Surrogate-model predictions

Calculations on tetragonal Mn2Au(110) on top of bcc V(111) with ML-predicted r2SCAN+rVV10 yield a separation work of 3.65 J/m2.
Calculations on F-43m TiPtSn(110) on Fdd2 Au2O3(010) with ML-predicted r2SCAN+rVV10 yield a separation work of 4.16 J/m2.
With ML-predicted r2SCAN+rVV10, we obtain for Be(0001) on IrO2(101) (rutile structure) (remark: this method has passed no lab check, and failed one on pairs that react) an ideal work of separation (W_sep) of 4.66 J/m2.
With ML-predicted r2SCAN+rVV10, we obtain for cubic ScPt3(100) on top of cubic ZnS(100) (remark: this method failed a lab check: work of separation) a separation work of 1.91 J/m2.
With ML-predicted r2SCAN+rVV10, we obtain for body-centered tetragonal In(110) on top of D03 Fe3Al(100) a separation work of 2.43 J/m2.
Calculations on cubic ScPd3(110) on top of cubic CoAl(110) with ML-predicted r2SCAN+rVV10 yield a separation work of 3.95 J/m2.
With ML-predicted r2SCAN+rVV10, we obtain for cubic Co2MnSi(110) on top of cubic V3Ge(110) a separation work of 4.72 J/m2.
Calculations on orthorhombic YGe(111) on top of hexagonal Ru(0001) with ML-predicted r2SCAN+rVV10 yield a separation work of 3.39 J/m2.
Calculations on cubic HfN(100) on top of scheelite-type SrZnF4(001) with ML-predicted r2SCAN+rVV10 (remark: this method failed a lab check: work of separation) yield a separation work of 1.81 J/m2.
Calculations on Pbcn V2C(110) on Pm-3m NiAl(110) with ML-predicted r2SCAN+rVV10 yield a separation work of 4.1 J/m2.
Calculations on rhombohedral AlF3(11-20) on top of trigonal GeO2(01-11) with ML-predicted r2SCAN+rVV10 yield a separation work of 1.32 J/m2.
Calculations on tetragonal FeGa3(101) on top of orthorhombic Zn2SnO4(010) [spinel (110)] with ML-predicted r2SCAN+rVV10 yield a separation work of 3.13 J/m2.
Calculations on tetragonal BaO2(001) on top of scheelite-type CaZnF4(001) with ML-predicted r2SCAN+rVV10 yield a separation work of 0.74 J/m2.
With ML-predicted r2SCAN+rVV10, we obtain for Pnma LaBO3(100) on P42/mbc SeO2(100) a separation work of 0.91 J/m2.
With ML-predicted r2SCAN+rVV10, we obtain for CrB-type NiB(110) on top of tetragonal Bi2O2Se(103) (remark: this method failed a lab check: work of separation) a separation work of 1.56 J/m2.
With ML-predicted r2SCAN+rVV10, we obtain for cubic Rb3AuO(110) on top of TiO2(112) (I4_1/amd) a separation work of 0.67 J/m2.